# Learned estimates of DFT results for possibly hypothetical materials

BaSrZn intermetallic [P4/mmm] was studied in ML-r2SCAN, where its predicted electronic band gap equals 0.00 eV.
Within ML-r2SCAN+U, CuMn(SeO4)2 [C2/m] is found to have a predicted electronic band gap of 0.82 eV.
Ti₂Fe₃Ga intermetallic [P6₃/mmc] was studied in ML-r2SCAN, where its predicted electronic band gap equals 0.00 eV.
Within ML-r2SCAN+U, MnLa₄Si₃O₁₃ [P6₃] is found to have a predicted electronic band gap of 4.12 eV.